Machine-learning estimates, not calculations

With ML-predicted r2SCAN meta-GGA, we obtain for $\mathrm{P_{i}}$ migration in cuprite cuprous oxide (-1 charge state) a migration barrier of 0.75 eV. Calculations on nitrogen-vacancy-assisted migration of nitrogen-site sulfur in aluminum nitride (AlN) (neutral) with surrogate r2SCAN meta-GGA yield a migration barrier of 5.13 eV. Calculations on $\mathrm{Hf_{i}}$ migration in zircon-type ZrSiO$_4$ (+4 charge state) with ML-estimated HSE06 hybrid DFT yield a migration barrier of 1.22 eV. Calculations on $\mathrm{Al_{i}}$ migration in ordered ferroelectric HZO (-1 charge state) with surrogate r2SCAN meta-GGA yield a migration barrier of 1.24 eV. With ML-estimated r2SCAN meta-GGA, we obtain for $\mathrm{Ni_{i}}$ migration in 4H-silicon carbide (+1 charge state) a migration barrier of 1.56 eV. Calculations on $\mathrm{Sb_{i}}$ migration in zinc selenide (ZnSe) (neutral) with ML-predicted r2SCAN meta-GGA yield a migration barrier of 0.62 eV. With surrogate HSE06 hybrid DFT, we obtain for $\mathrm{Ti_{i}}$ migration in magnesium oxide (MgO) (neutral) a migration barrier of 0.77 eV. Calculations on $\mathrm{Cr_{i}}$ migration in silicon (Si) (-1 charge state) with surrogate r2SCAN meta-GGA yield a migration barrier of 0.77 eV. Calculations on $\mathrm{S_{i}}$ migration in fluorite-type calcium fluoride (-2 charge state) with surrogate HSE06 hybrid DFT yield a migration barrier of 1.09 eV. Calculations on $\mathrm{F_{i}}$ migration in rock-salt titanium carbide with ML-predicted r2SCAN meta-GGA yield a migration barrier of 2.89 eV. With ML-estimated r2SCAN meta-GGA, we obtain for germanium-vacancy-assisted migration of germanium-site molybdenum in rutile germanium dioxide (-2 charge state) a migration barrier of 3.35 eV. With surrogate r2SCAN meta-GGA, we obtain for Mn migration by the interstitial mechanism in GaN (P63mc) (wurtzite, charge +3) a migration barrier of 1.38 eV. With ML-HSE06 hybrid DFT, we obtain for $\mathrm{As_{i}}$ migration in zinc-blende ZnS (-1 charge state) a migration barrier of 0.82 eV. With surrogate r2SCAN meta-GGA, we obtain for tellurium-vacancy-assisted migration of tellurium-site oxygen in zinc telluride (ZnTe) (+4 charge state) a migration barrier of 1.32 eV. With ML-r2SCAN meta-GGA, we obtain for $\mathrm{La_{i}}$ migration in zinc-blende boron nitride (+3 charge state) a migration barrier of 3.05 eV. With ML-predicted HSE06 hybrid DFT, we obtain for $\mathrm{Fe_{i}}$ migration in rhombohedral yttrium oxyfluoride (+2 charge state) a migration barrier of 2.06 eV.